ML estimates (not calculations).

[ML-r2SCAN+rVV10 with HSE06 band edges] CaSnO3(100) (Pnma) with a CaTe(100) (Fm-3m) overlayer, lattice match 2: VBO (CaTe − CaSnO3) = 3.07 eV
[ML-r2SCAN] Ni5Ru6Pt9 in P2: E_f = -0.03 eV atom⁻¹
[ML-HSE06] KNiCl3 (potassium trichloronickelate(II)) in Pm-3m, (2 1 1) surface, from the bulk band edges: ionization potential = 8.18 eV
[ML-r2SCAN+rVV10 with HSE06 band edges] SnF3(100) (Fm-3m) with a BP(110) (F-43m) overlayer: VBO (BP − SnF3) = 1.96 eV
[ML-r2SCAN] SrCa3Sb4S8F4 in P1 (remark: without LO-TO splitting): ω_max(Γ) = 410 cm^-1
[ML-r2SCAN+rVV10] P63/mmc MnTe(0001) on F-43m AlAs(111)B, fit 2 (remark: this method failed a lab check): separation work = 0.90 J m-2
[an ML model of the study of a defect (r2SCAN, against HSE06's band edges)] PdSi64 (palladium silicide) in P-43m, As at an interstitial site (remark: further charges may be stable): defect formation energy for a midgap Fermi level, minimized over the allowed atomic chemical potentials = 3.27 eV
[ML-r2SCAN] YMo4Si2 (yttrium molybdenum silicide) in P42/mnm, (1 0 0) surface: surface energy = 2.41 J m-2
[an ML model of the study of adsorption in HSE06 (starting from r2SCAN+rVV10's structures)] AgCdScSe3 (silver cadmium scandium selenide) in C2221, (0 1 1) surface: hybrid-DFT (HSE06) adsorption energy for *O = 1.17 eV
[ML-r2SCAN+rVV10] H15C13N2O4 in R3: effective mass of electrons = 9.8 m_e
[ML-r2SCAN] Ba3MgPtO6 (barium magnesium platinum oxide) in R-3c (remark: without LO-TO splitting): ω_max(Γ) = 597 cm^-1
[ML-r2SCAN with HSE06 band edges] ZnCd7O8 in P3m1, Li on Zn's site (remark: further charges may be stable): E(0/-1) - E_VBM = 0.23 eV